formula & method & remark & modulus of elasticity [GPa] \\
\hline
non-crystalline tin indium silicon aluminum oxide (In/(Sn+In+Si+Al) = 0.29, Si/(Sn+In+Si+Al) = 0.11, Al/(Sn+In+Si+Al) = 0.07) & ML-r²SCAN+rVV10 & a learned potential made the glass & 116 \\